Machine-learning estimates, not calculations

According to ML-estimated hybrid DFT (HSE06), a C_O-Va_Si pair in low quartz (silica) has a binding energy (positive if they attract) (Fermi level at mid-gap) of 6.77 eV.
According to ML-estimated hybrid DFT (HSE06), a C_P-Zr_Ga pair in cubic gallium phosphide has a binding energy (positive if they attract) (Fermi level at mid-gap) of 0.6 eV.
According to estimated hybrid DFT (HSE06), a B_C-Ca_C pair in 4H-silicon carbide has a binding energy (positive if they attract) (Fermi level at mid-gap) of 0.77 eV.
According to estimated hybrid DFT (HSE06), C on O's site next to W on Hf's site in HfO2 [Pca21] has a binding energy (positive if they attract) (C_O(-1) + W_Hf(+1) → C_O–W_Hf(0)) of 2.78 eV.
At the estimated hybrid DFT (HSE06) level, Mn on Zn's site next to W on In's site in InGaZnO4 [P2/m] (an ordered alloy) shows a binding energy (positive if they attract) (between neutral defects) of 0.07 eV.
According to ML-predicted hybrid DFT (HSE06), a Ca_Ti-P_Sr pair in tetragonal strontium titanate has a binding energy (positive if they attract) (Ca_Ti(-2) + P_Sr(-1) → Ca_Ti–P_Sr(-3)) of 0.32 eV.
According to ML-predicted hybrid DFT (HSE06), a Ca_Sn-Cᵢ pair in rutile tin dioxide has a binding energy (positive if they attract) (Ca_Sn(-1) + C_i(+4) → Ca_Sn–C_i(+3)) of 3.45 eV.
At the ML-predicted hybrid DFT (HSE06) level, a Hᵢ-Kᵢ pair in zinc-blende gallium arsenide shows a binding energy (positive if they attract) (H_i(-1) + K_i(+1) → H_i–K_i(0)) of 0.7 eV.
According to estimated hybrid DFT (HSE06), a Ta_Al-Ta_Al pair in corundum (alumina) has a binding energy (positive if they attract) (between neutral defects) of 1.68 eV.
According to ML-predicted hybrid DFT (HSE06), Ag on Ge's site next to S on O's site in α-quartz GeO2 [P3121] has a binding energy (positive if they attract) (Fermi level at mid-gap) of 2.73 eV.
According to ML-predicted hybrid DFT (HSE06), Sn on Zr's site next to interstitial O in monoclinic ZrO2 [P21/c] has a binding energy (positive if they attract) (Sn_Zr(0) + O_i(+1) → Sn_Zr–O_i(+1)) of 0.1 eV.
According to ML-hybrid DFT (HSE06), the complex formed by interstitial Cr and interstitial vanadium in beta-gallium oxide has a binding energy (positive if they attract) (Cr_i(0) + vanadium_i(+1) → Cr_i–vanadium_i(+1)) of 0.85 eV.
At the ML-predicted hybrid DFT (HSE06) level, interstitial K next to interstitial Ni in zinc-blende SiGe [F-43m] (an ordered alloy) shows a binding energy (positive if they attract) (K_i(+1) + Ni_i(0) → K_i–Ni_i(+1)) of 0.11 eV.
At the ML-estimated hybrid DFT (HSE06) level, a Se_N-Niᵢ pair in alpha-gallium nitride shows a binding energy (positive if they attract) (between neutral defects) of 0.09 eV.
According to ML-estimated hybrid DFT (HSE06), a Ba_Hf-In_Hf pair in monoclinic ordered Hf₀.₅Zr₀.₅O₂ [Pc] (compositionally ordered alloy) has a binding energy (positive if they attract) (Ba_Hf(+1) + In_Hf(-1) → Ba_Hf–In_Hf(0)) of 0.68 eV.
At the ML-predicted hybrid DFT (HSE06) level, the complex formed by Si on a lattice site and interstitial vanadium in cubic diamond (carbon) shows a binding energy (positive if they attract) (Si_C(0) + vanadium_i(+2) → Si_C–vanadium_i(+2)) of 0.28 eV.
At the ML-hybrid DFT (HSE06) level, a Mo_Si-Coᵢ pair in diamond cubic silicon shows a binding energy (positive if they attract) (Fermi level at the valence band's top) of -0.67 eV.
At the surrogate hybrid DFT (HSE06) level, a Feᵢ-Oᵢ pair in zinc-blende ZnSe [F4̄3m] shows a binding energy (positive if they attract) (Fe_i(+1) + O_i(0) → Fe_i–O_i(+1)) of 0.33 eV.
At the ML-predicted hybrid DFT (HSE06) level, a Nb_Al-Sb_Al pair in wurtzite aluminum nitride [P6₃mc] shows a binding energy (positive if they attract) (Nb_Al(-1) + Sb_Al(0) → Nb_Al–Sb_Al(-1)) of 1.17 eV.
According to ML-predicted hybrid DFT (HSE06), a Mo_Si-Y_Si pair in sinoite (disilicon dinitride oxide) has a binding energy (positive if they attract) (Mo_Si(-1) + Y_Si(-1) → Mo_Si–Y_Si(-2)) of -0.33 eV.
According to ML-estimated hybrid DFT (HSE06), an Al_Zn-La_Zn pair in zinc-blende ZnS [F4̄3m] has a binding energy (positive if they attract) (Al_Zn(+1) + La_Zn(+1) + 2 e⁻ → Al_Zn–La_Zn(0)) of -0.2 eV.
According to ML-hybrid DFT (HSE06), Ca on In's site next to Ta on In's site in zinc-blende InP [F-43m] has a binding energy (positive if they attract) (between neutral defects) of 1.56 eV.
At the ML-predicted hybrid DFT (HSE06) level, an Al_Ca-Caᵢ pair in fluorite calcium fluoride shows a binding energy (positive if they attract) (Al_Ca(-1) + Ca_i(0) → Al_Ca–Ca_i(-1)) of 1.44 eV.
At the ML-predicted hybrid DFT (HSE06) level, a Ga_La-Naᵢ pair in A-lanthanum oxide shows a binding energy (positive if they attract) (Ga_La(+1) + Na_i(+1) → Ga_La–Na_i(+2)) of 0.39 eV.
According to surrogate hybrid DFT (HSE06), a Va_N-Liᵢ pair in h-boron nitride [P6₃/mmc] has a binding energy (positive if they attract) (v_N(0) + Li_i(+1) → v_N–Li_i(+1)) of 1.08 eV.
According to ML-estimated hybrid DFT (HSE06), a Sn_Al-Te_As pair in zinc-blende aluminum arsenide has a binding energy (positive if they attract) (Fermi level at the valence band's top) of -0.51 eV.
At the ML-estimated hybrid DFT (HSE06) level, a Sc_Si-Sn_Hf pair in zircon-type hafnium silicate shows a binding energy (positive if they attract) (Sc_Si(-1) + Sn_Hf(-2) → Sc_Si–Sn_Hf(-3)) of -0.4 eV.
According to ML-estimated hybrid DFT (HSE06), a Ca_Sc-W_Sc pair in bixbyite scandium oxide has a binding energy (positive if they attract) (between neutral defects) of 4.46 eV.
At the surrogate hybrid DFT (HSE06) level, N on O's site next to Zn on Y's site in cubic Y2O3 [Ia-3] shows a binding energy (positive if they attract) (Fermi level at the conduction band's bottom) of -0.58 eV.
At the ML-predicted hybrid DFT (HSE06) level, a Na_Zn-P_O pair in wurtzite zinc oxide [P6₃mc] shows a binding energy (positive if they attract) (Na_Zn(-1) + P_O(+3) + 4 h⁺ → Na_Zn–P_O(+6)) of 4.45 eV.